Properties predicted by machine learning:

When Pt2Ir3Bi2 [P-1] is calculated with ML-r2SCAN meta-GGA, the interband contribution to ε_2 at 1 eV is 49.8.
When HfMnGe4 [F-43m] is calculated with ML-r2SCAN meta-GGA, the interband contribution to ε_2 at 1 eV is 50.9.
When CrAsF [Pc] is calculated with ML-r2SCAN+rVV10, the interband contribution to ε_2 at 1 eV is 11.6.
When PtSb8 [I4/mmm] is calculated with ML-r2SCAN meta-GGA, the interband contribution to ε_2 at 1 eV is 69.
When Sc4SnC2Ni [P-6m2] is calculated with ML-r2SCAN meta-GGA, the interband contribution to ε_2 at 1 eV is 21.2.
When CaAl2Au [R-3m] is calculated with ML-r2SCAN meta-GGA, the interband contribution to ε_2 at 1 eV is 27.2.
When ScMnSn2Ru [I4/mmm] is calculated with ML-r2SCAN meta-GGA, the interband contribution to ε_2 at 1 eV is 29.2.
We ran ML-r2SCAN meta-GGA on Y2Ni2Si2N [C2/m] and found that its interband contribution to ε_2 at 1 eV is 24.7.
We ran ML-r2SCAN meta-GGA on BaNiIn5 [P4/mmm] and found that its interband contribution to ε_2 at 1 eV is 47.1.
We ran ML-r2SCAN meta-GGA on ZrAuGe2 [P4/nmm] and found that its interband contribution to ε_2 at 1 eV is 40.1.
We ran ML-r2SCAN meta-GGA on Sr2MnPt3Si4 [P-4m2] and found that its interband contribution to ε_2 at 1 eV is 34.2.
We ran ML-r2SCAN meta-GGA on RuPd2Sc5 [I4/mmm] and found that its interband contribution to ε_2 at 1 eV is 31.4.
We ran ML-r2SCAN meta-GGA on Ru5SSb [I4/mmm] and found that its interband contribution to ε_2 at 1 eV is 41.2.
We ran ML-r2SCAN meta-GGA on Sc3Co2Ge7 [Cmmm] and found that its interband contribution to ε_2 at 1 eV is 28.2.
We ran ML-r2SCAN meta-GGA on AlNi8Te6Os2 [R-3m] and found that its interband contribution to ε_2 at 1 eV is 31.9.
When Ti6SiAs2 [P-62m] is calculated with ML-r2SCAN meta-GGA, the interband contribution to ε_2 at 1 eV is 44.7.